Estimates for ideal, clean interfaces

[ML-predicted r2SCAN+rVV10] cubic CoSi2(110) on a cubic AuZn(110) substrate: work of separation = 2.6 J/m²
[ML-predicted r2SCAN+rVV10] hexagonal SrPd5(0001) on a hexagonal Ti2AlC(0001) substrate: work of separation = 5.5 J/m²
[ML-predicted r2SCAN+rVV10] cubic Fe3Si(111) on a cubic Rh(111) substrate: work of separation = 4.7 J/m²
[ML-predicted r2SCAN+rVV10] P4/mmm FePt(001) on Fm-3m ThO2(111) (remark: this method failed a lab check: work of separation): work of separation = 1.6 J/m²
[ML-predicted r2SCAN+rVV10] Ce(111) on VC(001) (rock salt structure) (remark: this method has passed no lab check, and failed one on pairs that react): work of separation = 2.9 J/m²
[ML-predicted r2SCAN+rVV10] tetragonal Nb5Te4(110) on a W(110) [Im-3m] substrate: work of separation = 2.4 J/m²
[ML-predicted r2SCAN+rVV10] orthorhombic PtGe(011) on a hexagonal WC(10-10) substrate: work of separation = 2.3 J/m²
[ML-predicted r2SCAN+rVV10] tetragonal LaCuOS(101) on a rhombohedral RbTmS2(10-14) substrate: work of separation = 1.3 J/m²